Properties predicted by machine learning:

With ML-r2SCAN+rVV10, we obtain for YbLu<sub>2</sub>H<sub>6</sub>Cl<sub>3</sub>O<sub>6</sub> [P-1] (at a temperature of 300 K) a lattice thermal diffusivity of 0.98 mm²/s. Calculations on YIr<sub>4</sub>Zn<sub>2</sub>Ga [P4/mmm] with ML-r2SCAN yield a cohesive energy E<sub>c</sub> of 5.27 eV/atom.